Machine-learning estimates, not calculations

Formula & Functional & Remark & Work of separation per unit area [J/m2] \\
\hline
Pnma Cr3C2 (001) deposited on I-42d CdSiAs2 (110) & ML-estimated r²SCAN+rVV10 & this method failed a lab check: work of separation & 2.7 \\
Pmmn RuB2 (001) deposited on P6/mmm YCu5 (10-10) & ML-estimated r²SCAN+rVV10 & - & 3.4 \\
P4/mmm TiAl (001) deposited on P6_3/mmc NiSb (10-11) & ML-estimated r²SCAN+rVV10 & - & 4.1 \\
Fm-3m TaC (100) deposited on R-3m Bi2Te3 (0001) & ML-estimated r²SCAN+rVV10 & this method failed a lab check: work of separation & 0.7 \\